PrH2(110) contact on PbSe(100) by ML-r2SCAN+rVV10 with HSE06 band edges (remark: this method failed a lab check; 4f levels left out) → Schottky barrier height for electrons -0.6 eV
ScSi(010) contact on rhombohedral GeTe(11-20) by ML-r2SCAN+rVV10 with HSE06 band edges (remark: this method failed a lab check) → Schottky barrier height for electrons 0.5 eV